Values estimated by a neural network for known or invented materials.

Calculations on the VS2/ML MoSe2 junction with ML-r2SCAN+rVV10 yield an ideal work of separation (unrelaxed) of 0.4 J m⁻².
With ML-r2SCAN+rVV10, we obtain for the IrO2(110)/ML α-In2Se3 (tetrahedral In down) junction an ideal work of separation (unrelaxed) of 1.1 J m⁻².
Calculations on monolayer GeS on In(001) with ML-r2SCAN+rVV10 yield an ideal work of separation (unrelaxed) of 0.5 J m⁻².
With ML-r2SCAN+rVV10, we obtain for the Sb(01-12)/ML MoSSe (Se side down) junction an ideal work of separation (unrelaxed) of 0.4 J m⁻².
Calculations on the PdTe2/ML WSSe (S side down) junction with ML-r2SCAN+rVV10 yield an ideal work of separation (unrelaxed) of 0.3 J m⁻².
Calculations on the VN(100)/ML WS2 junction with ML-r2SCAN+rVV10 yield an ideal work of separation (unrelaxed) of 0.6 J m⁻².
With ML-r2SCAN+rVV10, we obtain for the ZrC(100)/ML WSe2 junction an ideal work of separation (unrelaxed) of 0.5 J m⁻².
With ML-r2SCAN+rVV10, we obtain for the TiS2/ML WSSe (S side down) junction an ideal work of separation (unrelaxed) of 0.3 J m⁻².
Calculations on monolayer PdSe2 on Pd(111) with ML-r2SCAN+rVV10 yield an ideal work of separation (unrelaxed) of 1.8 J m⁻².
Calculations on the ZrTe2/ML SnS junction with ML-r2SCAN+rVV10 yield an ideal work of separation (unrelaxed) of 0.3 J m⁻².
Calculations on monolayer Sb2Te3 on Ta2Se with ML-r2SCAN+rVV10 yield an ideal work of separation (unrelaxed) of 0.3 J m⁻².
Calculations on the Al(111)/ML phosphorene junction with ML-r2SCAN+rVV10 yield an ideal work of separation (unrelaxed) of 0.7 J m⁻².